# Learned estimates of DFT results for materials that may not exist

ML-DFT-HSE06 run on RhCs4O5(111) (space group P21/m), from the bulk band edges finished: E_vac − E_VBM = 3.9 eV